These calculated values have been blurred a little, so none is exact.

Evaluating the charge-state transition level (2+/+) referenced to the VBM for a defect pair of nitrogen substituting for oxygen and the oxygen vacancy in β-gallium(III) oxide (C2/m) with approximate r2SCAN gives about 0.73 eV.
If approximate r2SCAN is used for C in place of Ge or Si at the interface of Si on Si0.75Ge0.25(001) (1.66×10¹⁴ per cm²) (remark: the alloy is an ordered stand-in), the resulting partitioning energy (bulk Si minus bulk Si<sub>0.75</sub>Ge<sub>0.25</sub>) is about -0.1 eV.
The predicted E<sub>bind</sub> (energy cost of separating the pair) for neutral pair from neutral constituents for a defect pair of gallium substituting for aluminum and yttrium substituting for aluminum in α-aluminum oxide (R-3c), using approximate HSE06, is about 0.3 eV.
Approximate r2SCAN+rVV10 with HSE06 band edges | a BiITe/In2Se3-tet heterobilayer | conduction band offset E<sub>c</sub>(BiITe) − E<sub>c</sub>(In<sub>2</sub>Se<sub>3</sub>-tet) | -0.68 eV
